# Machine-learning estimates for known or invented materials (not simulated directly)

[ML-r2SCAN+rVV10] orthorhombic CuMgAlTe₃ (space group #17), at 300 K: lattice thermal conductivity without isotope scattering = 5 W/mK
[ML-DFT-r2SCAN] orthorhombic Hf₃GeN (space group #63), neutral N vacancy, N-rich: formation energy = 4.3 eV